Machine-learning estimates, not calculations

1. boron phosphide (110) (F-43m) with a cobalt digermanide (110) (Cmce) overlayer: surrogate r2SCAN+rVV10 (remark: this method failed a lab check: work of separation) work per unit area to separate the interface into two free surfaces 2 J/m²
2. Rh(001) on GaN(11−20) (wurtzite structure): surrogate r2SCAN+rVV10 (remark: this method failed its lab check) reversible work per unit area to separate the interface into two free surfaces 2.6 J/m²